Learned estimates of DFT results

| Crystal | Symmetry | System | Theory | Remark | Result |
|---|---|---|---|---|---|
| triclinic Ba4PbMo5O10F20 | P1, #1 | - | ML-DFT-r2SCAN | - | mh 11.7 m_0 |
| Ga2O3 | C2/m | Mg on Ga's site | ML-DD-RSH-CAM | further charges may be stable | trap level Et − Ev (+/0) 1.21 eV |
| Mg on ZnO(10-10) | - | - | ML-r²SCAN with HSE06 band edges | this method failed a lab check | electron injection barrier -0.22 eV |
| In0.0625Al0.9375As0.6875P0.3125/Al0.5In0.5P on a (001) AlAs0.25P0.75 substrate | - | - | ML-HSE06 + spin-orbit coupling | this method failed a lab check | band offset CBM(second layer) − CBM(first layer) 0.08 eV |
| orthorhombic Ca2Sc2O5 | Pnma, #62 | (111) facet | ML-DFT-r2SCAN | - | valence band maximum below the vacuum level 5.03 eV |
| amorphous Sb23Se49Te16S12 | - | - | ML-r²SCAN+rVV10 | a learned potential made the glass | density 4.94 g/cm³ |
| monoclinic PbS5O11 | C2/c, #15 | - | ML-DFT-r2SCAN | - | average electron effective mass 5.6 m_0 |
| AlHCl2 | Immm | - | ML-r²SCAN and r²SCAN+rVV10 | - | εs 6.16 |
| cubic ScZrRhGa | F-43m, #216 | - | ML-DFT-r2SCAN | - | predicted bandgap energy 0.00 eV |
| orthorhombic YErO3 | Pnma, #62 | (010) facet, from the bulk band edges | ML-DFT-HSE06 | 4f levels left out | valence band maximum below the vacuum level 5.33 eV |
| Ge7H6N6O6 | P-1 | - | ML-r²SCAN+rVV10 | - | mh 4.6 m_0 |
| HfW2(111) (Fd-3m)/Ba2SnO4(001) (I4/mmm) junction | - | - | ML-r²SCAN+rVV10 | this method failed a lab check | ideal work of separation (W_sep) 1.92 J m-2 |
| Ta-doped Ru at 600 K | - | - | ML-DFT-r2SCAN | - | GB segregation free energy -0.26 eV |
| a-(La2O3)0.487(Bi2O3)0.222(HfO2)0.154(TiO2)0.137 | - | - | ML-r²SCAN+rVV10 | a learned potential made the glass | Young's modulus E 70 GPa |
| MnPd4Bi | C2/m | (20-1) surface | ML-DFT-r2SCAN | - | H2O adsorption energy using the regularized-restored SCAN (r²SCAN) functional -0.38 eV |
| cubic ZrBe3CdS6 | P-43m, #215 | - | ML-DFT-r2SCAN | - | isotopically pure average lattice thermal conductivity at room temperature (r2SCAN, BTE) 7.4 W/(m·K) |